Estimates, from a fitted model

ML-estimated unit-cell parameter a [Å]:
Pr$_{0.68}$Nd$_{0.17}$Fe$_4$Sb$_{12}$ (Im$\bar{3}$) is 9.5
CsF$_6$FeRb$_2$ (R$\bar{3}$m) is 7.8
SrMgSi (P4/nmm) is 4.59
ClHg$_2$Sc (Fm$\bar{3}$m) is 5.31
Br$_7$Ca$_6$Sb$_5$ (Pa$\bar{3}$) is 6.5
Na$_2$MnCr$_{0.96}$Mo$_{0.04}$F$_7$ (P3$_1$21) is 8.4
Sc5Mg5Al12Fe4P6 (P4/mmm) is 7.9
Dy$_2$O$_7$Zr$_2$ pyrochlore is 10.1